ML-r²SCAN predicts that Cu$_{2}$Te (copper(I) telluride) [Pnma, no. 62] has a resistivity ρ at 300 K of 45.8 uOhm cm. ML-GGA-PBEsol predicts that GdMnFe [P4/nmm, no. 129] has a resistivity ρ at 300 K of 77 uOhm cm. ML-r²SCAN predicts that LaMg$_{3}$Rh$_{2}$ [Fmm2, no. 42] has a resistivity ρ at 300 K of 39.4 uOhm cm. ML-r²SCAN predicts that BaNp$_{2}$N$_{4}$ [Fd$\bar{3}$m, no. 227] has a resistivity ρ at 300 K of 113 uOhm cm.